All results below come from a machine-learned surrogate that estimates what the named method would give; none is a calculation or measurement. Some random noise has been added.

Estimated r2SCAN+rVV10 puts the separation energy per unit area (after relaxation, impurity kept on the side that minimizes the energy) for the In(101)/Al-ended 211 MAX-type V2AlC(0001) boundary decorated with 4.6 atoms of B per square nanometre (remark: this method has passed no lab check, and failed one on pairs that react) at about 1.24 J/m².
Within estimated r2SCAN+rVV10, the interfacial work of separation for Sn(100) bonded to B-type pentoxide-type Ta2O5(100) with 1.17 ML of B in between (remark: this method failed a lab check: a work of adhesion's change between two substrates) comes to about 1.1 J/m2.
The estimated r2SCAN number for the relaxed work of separation (cost per unit area of detaching the film, with the impurity on the more favourable face) of the Al(111)/molybdenum disilicide-type MoSi2(001) interface after the addition of 6.1e14 N atoms per square centimetre (remark: not checked against measurements) is 1.5 J/m2.
Note that the estimated r2SCAN relaxed adhesion energy (work per area to split the interface, minimized over which surface keeps the impurity) for Cu(111) on Pd2Si(0001) (Fe2P structure) with H impurities at 9.7e14 cm⁻² between them (remark: not checked against measurements) is 1.6 J/m².
System: Tl(0001) in contact with ZrO2(-111) (baddeleyite structure) across an interface containing 1.50 ML of Cl (remark: this method failed a lab check: a work of adhesion's change between two substrates); functional: estimated r2SCAN+rVV10; interfacial work of separation: 0.3 J/m².
For the interface between Au(001) and VB(111) (CrB structure) containing 1.17 ML of H (remark: not checked against measurements), estimated r2SCAN gives the interfacial work of separation (both surfaces relaxed, impurity retained by the one that binds it more strongly) as 0.8 J/m².
The estimated r2SCAN+rVV10 result for the relaxed separation work (lower of the values for leaving the impurity on the film or on the substrate) of an overlayer of Be(0001) on Nb-ended NbB2(0001) (aluminium diboride structure) with 12.0 atoms/nm² of Zr at the buried interface (remark: this method has passed no lab check, and failed one on pairs that react) is about 3.6 J/m².
The estimated r2SCAN functional places the work of separation (relaxed separated slabs minus the joined interface, per unit area, with the impurity on its preferred side) for a layer of RuAl(110) on a substrate of MoB(112) (α-MoB structure) with 1.0e15 atoms/cm² of Cl sandwiched between them (remark: not checked against measurements) at 0.6 J/m2.
Estimated r2SCAN+rVV10 predicts the relaxed adhesion energy (work per area to split the interface, minimized over which surface keeps the impurity) for Pb(111) bonded to B-ended ZrB2(0001) (aluminium diboride structure) with a sheet density of 2.6e14 S atoms per cm² in between (remark: this method has passed no lab check, and failed one on pairs that react) to be 1.7 J/m2.
